# Properties predicted by machine learning for possibly hypothetical materials

Compound & Symmetry & Case & Method & Remark & Result \\
\hline
BeHg3Te4 & P-43m & potassium dopant on a mercury site, under the most favorable growth conditions for the defect & ML-r²SCAN+rVV10 with HSE06 band edges & further charges may be stable & defect formation energy with EF halfway between the VBM and CBM 1.41 eV \\
cubic RuAl (110)/cubic V3Ge (100) interface & - & - & ML-r²SCAN+rVV10 & this method failed a lab check & work of separation 4.57 J/m2 \\
V(110) on PbWO4(001) (scheelite structure) & - & - & ML-r²SCAN+rVV10 & this method failed a lab check & work of separation 2.34 J/m2 \\
PdV/a-Al2O3 interface & - & - & ML-r2SCAN & a learned potential made the glass; this method failed a lab check & effective work function 4.39 eV \\
Pb6SiO8 & F-43m & - & ML-r²SCAN+rVV10 & - & B0 36.5 GPa \\
Be-doped Cu at 850 K & - & - & ML-r2SCAN & - & intergranular segregation free energy -0.40 eV \\
YIn on ZnS(110) & - & - & ML-r2SCAN & - & γ_int -1.64 J/m2 \\
Al5CPd18Zr30 & P-31m & - & ML-r2SCAN & - & B0 131 GPa \\
NiCl2 & R-3m & (01-18) surface, from the bulk band edges & ML-r²SCAN+U+rVV10 & - & ionisation energy 7.76 eV \\
AlxGa1−xSb (x = 0.125)/GaAs1−xSbx (x = 0.6875), (001) orientation, at the in-plane lattice constant of Al0.875Ga0.125Sb & - & - & ML-HSE06 + spin-orbit coupling & this method failed a lab check & valence band offset Ev(Al0.125Ga0.875Sb) − Ev(GaAs0.3125Sb0.6875) -0.05 eV \\
B7K2SSe10 & P-1 & potassium on the boron site, under the most favorable growth conditions for the defect & ML-r²SCAN+rVV10 with HSE06 band edges & further charges may be stable & defect formation energy with EF halfway between the VBM and CBM 2.76 eV \\
Ba4MgPt3Si2 & P4/mmm & - & ML-r2SCAN & - & B0 42.3 GPa \\
P63mc GaN(11-20) on F-43m InP(110) & - & - & ML-r²SCAN+rVV10 with HSE06 band edges & - & valence band offset Ev(GaN) − Ev(InP) -1.08 eV \\
TbTi4N6 & Cmcm & (113) surface & ML-r2SCAN & - & specific surface energy 1.65 J/m2 \\
AsBrMgTe2 & R-3m & - & ML-r2SCAN & - & r2SCAN-calculated ε_inf 10.9 \\
Al7O4Pb3VZr21 & Fm-3m & - & ML-r2SCAN & - & estimated electronic band gap 0.00 eV \\